Estimates, from a fitted model

# ML-estimated highest phonon frequency [cm⁻¹]; ML-estimated elastic modulus [GPa]; ML-estimated shear modulus [GPa]; ML-estimated room-temperature thermal conductivity [W/(m K)]
CaCeO3, 592 156 60 4.51
TiKS2, 377 87 33 2.00
Se2N2, 1110 20.5 8 3.32
K2SiCl6, 468 17.9 7.1 0.93
H2PdN2, 2952 59 23 9.4
KV2Ga3O10, 990 109 41 2.55
RbTe2, 166 22.0 9 0.65
LiBr0.5Cl0.5 (space group Fm-3m), 217 44.7 18 1.67